Estimated by a model fitted to DFT

estimated DFT-HSE06 gives interstitial Se (Se_i) diffusion in diamond-cubic carbon (charge state 0) a migration barrier of 5.25 eV.
ML-predicted DFT-HSE06 predicts that interstitial Lu (Lu_i) diffusion in garnet YAG (charge state +3) has a migration barrier of 1.32 eV.
ML-estimated DFT-r2SCAN predicts that interstitial S (S_i) diffusion in wurtzite zinc oxide (charge state -2) has a migration barrier of 1 eV.
ML-predicted DFT-r2SCAN predicts that W migration by the interstitial mechanism in AlAs (F-43m) (zinc-blende, charge 0) has a migration barrier of 1.49 eV.
surrogate DFT-HSE06 gives B migration by the interstitial mechanism in YF3 (Pnma) (orthorhombic, charge +3) a migration barrier of 1.12 eV.
ML-estimated DFT-r2SCAN predicts that interstitial Au (Au_i) diffusion in zinc-blende cadmium telluride (charge state -1) has a migration barrier of 0.75 eV.
ML-estimated DFT-r2SCAN predicts that interstitial Re (Re_i) diffusion in wurtzite aluminum nitride (charge state +2) has a migration barrier of 2.01 eV.
ML-predicted DFT-r2SCAN gives interstitial As (As_i) diffusion in 4H-silicon carbide (charge state 0) a migration barrier of 1.61 eV.
estimated DFT-r2SCAN predicts that O migration by the interstitial mechanism in Al (Fm-3m) (fcc) has a migration barrier of 0.85 eV.
estimated DFT-r2SCAN predicts that C migration by the interstitial mechanism in MgO (Fm-3m) (rock-salt, charge +2) has a migration barrier of 2.08 eV.
ML-estimated DFT-r2SCAN gives interstitial Ca (Ca_i) diffusion in cuprite copper(I) oxide (charge state +2) a migration barrier of 0.3 eV.
estimated DFT-r2SCAN gives interstitial Ga (Ga_i) diffusion in zinc-blende ZnTe (charge state +1) a migration barrier of 0.82 eV.
ML-predicted DFT-r2SCAN gives Zr migration by the interstitial mechanism in ZnS (F-43m) (zinc-blende, charge +4) a migration barrier of 1.75 eV.
estimated DFT-r2SCAN predicts that Ge-vacancy-assisted migration of Ge-site Br in diamond-cubic germanium (charge state -1) has a migration barrier of 1.29 eV.
ML-predicted DFT-r2SCAN predicts that Ir-vacancy-assisted migration of Ir-site Ga in fcc iridium has a migration barrier of 2.37 eV.
ML-DFT-r2SCAN predicts that Zr-vacancy-assisted migration of Zr-site B in tetragonal zirconium dioxide (charge state -5) has a migration barrier of 2.28 eV.